Neural-network predictions for possibly hypothetical materials (not calculations)

We ran ML-r2SCAN+rVV10 shifted to the HSE06 gap on C22H36Ga6MnO2Y4 in P-1 and found that its efficiency of an ideal solar cell 0.5 μm thick by direct absorption is 1 %. When triclinic Mn$_2$Ni$_3$Mg$_8$O$_{13}$ in #1 is calculated with ML-r2SCAN shifted to the HSE06 gap, the efficiency of an ideal solar cell 0.5 μm thick by direct absorption is 0 %. We ran ML-r2SCAN+rVV10 shifted to the HSE06 gap on hexagonal BiRb$_4$K$_2$Sb in #187 and found that its efficiency of an ideal solar cell 0.5 μm thick by direct absorption is 11 %. When Yb2TeO6 in P42/mnm is calculated with ML-r2SCAN shifted to the HSE06 gap, the efficiency of an ideal solar cell 0.5 μm thick by direct absorption is 0 %. When orthorhombic USr$_2$RbO$_5$ in #71 is calculated with ML-r2SCAN shifted to the HSE06 gap, the efficiency of an ideal solar cell 0.5 μm thick by direct absorption is 0 %. We ran ML-r2SCAN shifted to the HSE06 gap on tetragonal Al$_2$Cs$_3$SbBrF$_{11}$ in #121 and found that its efficiency of an ideal solar cell 0.5 μm thick by direct absorption is 0 %. We ran ML-r2SCAN shifted to the HSE06 gap on Rb3AlCoH9 in P-1 and found that its efficiency of an ideal solar cell 0.5 μm thick by direct absorption is 0 %. When CsH2AsO4 in P21/m is calculated with ML-r2SCAN shifted to the HSE06 gap, the efficiency of an ideal solar cell 0.5 μm thick by direct absorption is 0 %. We ran ML-r2SCAN+U shifted to the HSE06 gap on monoclinic PaCrLi$_4$O$_6$ in #5 and found that its efficiency of an ideal solar cell 0.5 μm thick by direct absorption is 0 %. We ran ML-r2SCAN shifted to the HSE06 gap on cubic RuZrLiSb in #216 and found that its efficiency of an ideal solar cell 0.5 μm thick by direct absorption is 10 %. When monoclinic TlUC$_2$O$_6$ in #15 is calculated with ML-r2SCAN shifted to the HSE06 gap, the efficiency of an ideal solar cell 0.5 μm thick by direct absorption is 0 %. We ran ML-r2SCAN shifted to the HSE06 gap on rhombohedral Bi$_2$Ni$_4$HfO$_{14}$ in #146 and found that its efficiency of an ideal solar cell 0.5 μm thick by direct absorption is 23 %. When Rb2KMn3F12 in C2/c, no. 15 is calculated with ML-r2SCAN+U shifted to the HSE06 gap, the efficiency of an ideal solar cell 0.5 μm thick by direct absorption is 1 %. When cubic WYSrNaO$_6$ in #216 is calculated with ML-r2SCAN shifted to the HSE06 gap, the efficiency of an ideal solar cell 0.5 μm thick by direct absorption is 0 %. We ran ML-r2SCAN shifted to the HSE06 gap on Tl5In3F14 in P4/mnc and found that its efficiency of an ideal solar cell 0.5 μm thick by direct absorption is 0 %. When PbReO4Cl in Pmn21 is calculated with ML-r2SCAN shifted to the HSE06 gap, the efficiency of an ideal solar cell 0.5 μm thick by direct absorption is 0 %. When SrZrF6 in P-1 is calculated with ML-r2SCAN shifted to the HSE06 gap, the efficiency of an ideal solar cell 0.5 μm thick by direct absorption is 0 %. When Rb6O(TaO4)Cl in F-43m is calculated with ML-r2SCAN+rVV10 shifted to the HSE06 gap, the efficiency of an ideal solar cell 0.5 μm thick by direct absorption is 0 %. When Mg3Mn2O7 in Cmc21 is calculated with ML-r2SCAN+U shifted to the HSE06 gap, the efficiency of an ideal solar cell 0.5 μm thick by direct absorption is 6 %. We ran ML-r2SCAN shifted to the HSE06 gap + SOC on monoclinic PbSbNH$_6$Br$_3$ in #6 and found that its efficiency of an ideal solar cell 0.5 μm thick by direct absorption is 17 %. When monoclinic C$_8$H$_{17}$N$_3$O$_5$ in #4 is calculated with ML-r2SCAN shifted to the HSE06 gap, the efficiency of an ideal solar cell 0.5 μm thick by direct absorption is 0 %. We ran ML-r2SCAN+rVV10 shifted to the HSE06 gap on triclinic C$_{16}$H$_{16}$ZnN$_6$O$_8$ in #2 and found that its efficiency of an ideal solar cell 0.5 μm thick by direct absorption is 0 %. We ran ML-r2SCAN+U shifted to the HSE06 gap on monoclinic CrMgP$_4$O$_{12}$ in #15 and found that its efficiency of an ideal solar cell 0.5 μm thick by direct absorption is 0 %. When orthorhombic Al$_2$Ba$_3$O$_5$Cl$_2$ in #19 is calculated with ML-r2SCAN shifted to the HSE06 gap, the efficiency of an ideal solar cell 0.5 μm thick by direct absorption is 0 %. When CsLi2CuO2 in I4/mmm is calculated with ML-r2SCAN shifted to the HSE06 gap, the efficiency of an ideal solar cell 0.5 μm thick by direct absorption is 0 %. When K3InTe2 in Ibam is calculated with ML-r2SCAN shifted to the HSE06 gap + SOC, the efficiency of an ideal solar cell 0.5 μm thick by direct absorption is 25 %. When K3PbCa2F9 in P-3m1 is calculated with ML-r2SCAN shifted to the HSE06 gap, the efficiency of an ideal solar cell 0.5 μm thick by direct absorption is 0 %. When orthorhombic Mn$_2$GeF$_8$ in #21 is calculated with ML-r2SCAN shifted to the HSE06 gap + SOC, the efficiency of an ideal solar cell 0.5 μm thick by direct absorption is 0 %. We ran ML-r2SCAN shifted to the HSE06 gap on monoclinic NiCr$_4$MgSr$_2$O$_{16}$ in #5 and found that its efficiency of an ideal solar cell 0.5 μm thick by direct absorption is 1 %. When tetragonal CdNa$_2$SiS$_4$ in #82 is calculated with ML-r2SCAN+rVV10 shifted to the HSE06 gap, the efficiency of an ideal solar cell 0.5 μm thick by direct absorption is 0 %. When trigonal Ca$_6$N$_3$HBr$_2$ in #164 is calculated with ML-r2SCAN+rVV10 shifted to the HSE06 gap, the efficiency of an ideal solar cell 0.5 μm thick by direct absorption is 2 %. We ran ML-r2SCAN+rVV10 shifted to the HSE06 gap on SrCaMgP2 in Cmc21 and found that its efficiency of an ideal solar cell 0.5 μm thick by direct absorption is 14 %.